A fitted model's guesses for real and hypothetical materials (not calculations):

When Bi3 Ca3 F5 O12 Y4 (space group No. 99) is calculated with ML-r2SCAN+rVV10, the F_vib including zero-point energy at 200 K is 39.4 meV/atom.
When N3 Sr3 W1 (space group No. 176) is calculated with ML-r2SCAN, the F_vib including zero-point energy at 200 K is 27.3 meV/atom.
When Er2 Si3 Zn1 (space group No. 69) is calculated with ML-r2SCAN, the F_vib including zero-point energy at 200 K is 17.5 meV/atom.
When LiCoRu4Se8 (space group F-43m) is calculated with ML-r2SCAN, the F_vib including zero-point energy at 200 K is 16.8 meV/atom.